ML estimates for materials that may not exist.

Calculations on Ta-Ti-Ba-Si-O glass (cation ratio Ta:Ti:Ba:Si = 35:34:24:7) with ML-r2SCAN meta-GGA (remark: a learned potential made the glass) yield a static relative permittivity of 18.
Calculations on GaSb(110) contacted by Y₅Sn₃ with ML-r²SCAN with HSE06 band edges (remark: this method failed a lab check) yield an n-type Schottky barrier of 0.3 eV.
With ML-r²SCAN on a learned potential's paths, we obtain for calcium diffusion via vacancies in Ca₄Zr₃GeO₁₂ (I4mm, No. 107) (ion charge: 2, path: the easiest) a migration energy of 1.6 eV.
With ML-r²SCAN+U, we obtain for Li₄Nb₃OF₁₁ (P1, No. 1) a shear modulus μ of 24 GPa.